Machine-learning estimates, not calculations

Task: estimate the ML-predicted r²SCAN+rVV10 result for trigonal La2O2S(01-11) with a cubic SrTiO3(100) overlayer.
Answer: work per unit area to separate the interface into two free surfaces 1.5 J/m2

Q: What does ML-predicted r²SCAN+rVV10 give for the Fe(110)/C(0001) (graphite type) interface (remark: this method failed its lab check)?
A: The reversible work per unit area to separate the interface into two free surfaces is 0.6 J/m2.

Task: estimate the ML-predicted r²SCAN+rVV10 result for orthorhombic PtSi(100) with a cubic LaPd3(100) overlayer.
Answer: work per unit area to separate the interface into two free surfaces 3.6 J/m2

Q: What does ML-predicted r²SCAN+rVV10 give for Be(0001) on N-ended Ti3AlN(001) (antiperovskite structure) (remark: this method has passed no lab check, and failed one on pairs that react)?
A: The reversible work per unit area to separate the interface into two free surfaces is 2.8 J/m2.

Q: What does ML-predicted r²SCAN+rVV10 give for hexagonal MoTe2(0001) with an antifluorite Na2O(111) overlayer?
A: The work per unit area to separate the interface into two free surfaces is 0.3 J/m2.

Q: What does ML-predicted r²SCAN+rVV10 give for cubic BaSnO3(100) with a hexagonal MoP(10-11) overlayer (remark: this method failed a lab check: work of separation)?
A: The work per unit area to separate the interface into two free surfaces is 2.2 J/m2.

Q: What does ML-predicted r²SCAN+rVV10 give for rhombohedral NaYS2(10-14) with a tetragonal Zr3GeO8(001) overlayer?
A: The work per unit area to separate the interface into two free surfaces is 0.9 J/m2.

Task: estimate the ML-predicted r²SCAN+rVV10 result for P42/mnm Ti2N(210) on P-3m1 Ta2C(01-11).
Answer: work per unit area to separate the interface into two free surfaces 5.1 J/m2